Rough figures, taken from calculations and perturbed at random.

What does approximate HSE06 give for the migration barrier in the (0 0 1) plane of titanium interstitial migration in bulk 2H-WS$_{2}$ (q=+2, unpaired electrons: 2) (remark: r2SCAN's barrier changed by -0.15 eV from the smaller supercell to the larger, so it may not be converged in the cell's size)? 0.79 eV.
Checked the approximate r2SCAN interfacial segregation energy relative to bulk In$_{0.5}$Ga$_{0.5}$P for Bi substituting for P at the In$_{0.5}$Al$_{0.5}$P/In$_{0.5}$Ga$_{0.5}$P(001) heterointerface (1.55×10¹⁴/cm²) and got -0.05 eV.
In approximate r2SCAN, the transition level (2-/0) above E$_{v}$ associated with Al on Ga's site next to interstitial O in InGaZnO4 (P2/m, an ordered alloy) is about 1.87 eV.
Based on approximate r2SCAN, the metastable triple donor level (2+/3+) above E$_{v}$ for the complex formed by a tin-on-hafnium substitution and a sulfur-on-oxygen substitution in monoclinic HfO$_{2}$ (remark: a level of S_O–Sn_Hf may be missing) is estimated at 0.31 eV.
This section concerns a BiI$_{3}$/PbI$_{2}$ van der Waals heterostructure, whose conduction band step from the bottom layer to the top layer in approximate r2SCAN+rVV10 with HSE06 band edges is -0.66 eV.
The approximate r2SCAN functional places the ideal work of separation with unrelaxed surfaces for largely disordered LaMg on amorphous Al2O3 with 4.5 O/nm² between them (remark: a learned potential made the glass) at 3.42 J/m².
For reference, the approximate HSE06 3D migration barrier for Be migration by the vacancy mechanism in GaP (F-43m, zinc-blende, on Ga's site, paired with a vacancy of Ga, charge -4) (remark: The guest and the vacancy have formal charges of one sign, so they may repel, and be kept together only by the definition) is about 2.1 eV.
With exchange and correlation described by approximate r2SCAN+rVV10, the ideal work of separation for Fm-3m La(100) on F-43m AlP(110) (remark: this method failed a lab check: work of separation) is 2.03 J/m².
The approximate r2SCAN partition energy in AlAs relative to GaAs for Te substituting for As at the AlAs/GaAs(001) heterointerface (1.56×10¹⁴/cm²) is 0.11 eV.
Within approximate HSE06, the 3D migration barrier for diffusion of arsenic-site sulfur via arsenic vacancies in zinc-blende BAs (q=0) (remark: In r2SCAN the search met a form with two or more host atoms on other elements' sites, 4.0 eV under the path's top; The program warned of excitonic_instability at the lowest form or on the highest hop, so an electronic state may not be the lowest; At the highest saddle the closed shell isn't the lowest electronic state) comes to 6.49 eV.
Modelling bromine interstitial migration in bulk 2H-WSe$_{2}$ (q=-1) (remark: r2SCAN's barrier changed by -0.36 eV from the smaller supercell to the larger, so it may not be converged in the cell's size) with approximate r2SCAN, one finds that the migration barrier in the (0 0 1) plane is about 1.39 eV.
The predicted segregation energy with respect to a bulk site for the B_Si defect coordinated to 2 Ti and 4 Si at site 1 in plane 1 of Si/a-Ti$_{0.50}$Si$_{0.50}$ junction sample 16, using approximate HSE06 + SOC, is -0.65 eV.
Checked the approximate HSE06 binding energy (neutral defects, energy cost of separating the pair) for Ga on Si's site next to interstitial Co in diamond cubic Si (Fd-3m) and got about 1.53 eV.
For reference, the approximate r2SCAN energy change on moving the impurity from bulk silicon to the interface for substitutional Al on Ge or Si sites at the Si$_{0.5}$Ge$_{0.5}$/Si(001) interface (1.69×10¹⁴/cm²) (remark: the alloy is an ordered stand-in) is -0.29 eV.
Estimated conduction band step from the first layer to the second layer for Si/Si0.5625Ge0.4375 on Si(110) (approximate HSE06 + SOC): about 0.2 eV.
Result for the complex formed by a nitrogen-on-oxygen substitution and a gallium-on-magnesium substitution in MgO (magnesium oxide), approximate PBE0 level, binding energy ($\mathrm{Ga_{Mg}}^{+}$ + $\mathrm{N_{O}}^{0}$ -> ($\mathrm{Ga_{Mg}}$-$\mathrm{N_{O}}$)$^{+}$, energy cost of separating the pair): 0.18 eV.
